Neural-network predictions for possibly hypothetical materials (not simulated directly):

- Rb4BaSi3O9 in Ama2: ML-r²SCAN (remark: without LO-TO splitting) highest-frequency Γ mode without LO–TO splitting 1040 cm-1
- CaV2O5 in I4/m: ML-r²SCAN (remark: without LO-TO splitting) highest-frequency Γ mode without LO–TO splitting 916 cm-1
- CdMn2O4 (cadmium manganite) in I41md: ML-r2SCAN+U (remark: without LO-TO splitting) highest-frequency Γ mode without LO–TO splitting 650 cm-1
- radium gallium oxide (RaGa4O7) in P63/m: ML-r²SCAN (remark: without LO-TO splitting) highest-frequency Γ mode without LO–TO splitting 797 cm-1
- Cu3CdMnSbO6 in C2: ML-r2SCAN+U (remark: without LO-TO splitting) highest-frequency Γ mode without LO–TO splitting 678 cm-1
- Zr2Sb2S7 in Imm2: ML-r2SCAN+rVV10 (remark: without LO-TO splitting) highest-frequency Γ mode without LO–TO splitting 384 cm-1
- strontium yttrium scandium oxide (SrY2Sc2O7) in I4/mmm: ML-r²SCAN (remark: without LO-TO splitting) highest-frequency Γ mode without LO–TO splitting 724 cm-1
- SrN2·H2O in Pnma: ML-r2SCAN+rVV10 (remark: without LO-TO splitting) highest-frequency Γ mode without LO–TO splitting 3653 cm-1
- Al6In2GaAs13 in I-42m: ML-r2SCAN+rVV10 (remark: without LO-TO splitting) highest-frequency Γ mode without LO–TO splitting 385 cm-1
- Ca4Mn4In3C3O21 in Fdd2: ML-r2SCAN+U (remark: without LO-TO splitting) highest-frequency Γ mode without LO–TO splitting 1423 cm-1
- barium strontium scandium oxide (BaSrSc2O5) in C2: ML-r²SCAN (remark: without LO-TO splitting) highest-frequency Γ mode without LO–TO splitting 687 cm-1
- indium gallium nitride (In2GaN3) in Cmc21: ML-r²SCAN (remark: without LO-TO splitting) highest-frequency Γ mode without LO–TO splitting 648 cm-1